Estimates for ideal, clean interfaces

At the ML-estimated r2SCAN+rVV10 level, orthorhombic V6Si5 (110)/trigonal SrMg2Sb2 (10-11) (remark: this method failed a lab check: work of separation) shows a work of interfacial separation of 1.45 J m⁻².

According to ML-estimated r2SCAN+rVV10, cubic PtSn2 (111)/orthorhombic SrSn (111) has a work of interfacial separation of 1.23 J m⁻².

At the ML-estimated r2SCAN+rVV10 level, hexagonal ZrTe (10-11)/monoclinic MoO2 (100) shows a work of interfacial separation of 2.66 J m⁻².

At the ML-estimated r2SCAN+rVV10 level, a Na (110) coating on HfSi2 (101) (C49 type) (remark: this method has passed no lab check, and failed one on pairs that react) shows a work of separation (WoS) of 1.12 J m⁻².

According to ML-estimated r2SCAN+rVV10, tetragonal Ni2B (101)/tetragonal AgAlS2 (110) (remark: this method failed a lab check: work of separation) has a work of interfacial separation of 1.74 J m⁻².

At the ML-estimated r2SCAN+rVV10 level, hexagonal Zr2InN (0001)/tetragonal CuInSe2 (101) (remark: this method failed a lab check: work of separation) shows a work of interfacial separation of 3.03 J m⁻².

According to ML-estimated r2SCAN+rVV10, cubic ThP (100)/orthorhombic CrB4 (001) has a work of interfacial separation of 2.34 J m⁻².

At the ML-estimated r2SCAN+rVV10 level, orthorhombic ZrTe5 (010)/cubic ZnSe (111)A (remark: this method failed a lab check: work of separation) shows a work of interfacial separation of 0.27 J m⁻².

According to ML-estimated r2SCAN+rVV10, orthorhombic TiGe2 (001)/cubic NdSe (100) has a work of interfacial separation of 1.59 J m⁻².

At the ML-estimated r2SCAN+rVV10 level, P4/nmm LaCuOS(001) on Fm-3m Mg2Sn(110) shows a work of interfacial separation of 1.24 J m⁻².

According to ML-estimated r2SCAN+rVV10, trigonal Co2AlSi2 (11-20)/cubic Pd (100) has a work of interfacial separation of 4.07 J m⁻².

According to ML-estimated r2SCAN+rVV10, cubic Ti3AlN (100)/cubic BaSnO3 (100) (remark: this method failed a lab check: work of separation) has a work of interfacial separation of 3.62 J m⁻².

According to ML-estimated r2SCAN+rVV10, cubic HfRu (110)/cubic ZrB12 (110) has a work of interfacial separation of 4.42 J m⁻².

According to ML-estimated r2SCAN+rVV10, Cmcm ScGe(010) on P43212 Cu2S(100) (remark: this method failed a lab check: work of separation) has a work of interfacial separation of 1.54 J m⁻².

According to ML-estimated r2SCAN+rVV10, rhombohedral Bi4Se3 (0001)/trigonal NiTe2 (0001) has a work of interfacial separation of 0.44 J m⁻².

At the ML-estimated r2SCAN+rVV10 level, cubic NaH (100)/cubic MgSe2 (100) shows a work of interfacial separation of 0.36 J m⁻².